| Crystal | Symmetry | Method | Work function [eV] |
|---|---|---|---|
| MoNb2B4(001) surface | #71 | ML-r2SCAN meta-GGA | 4.04 |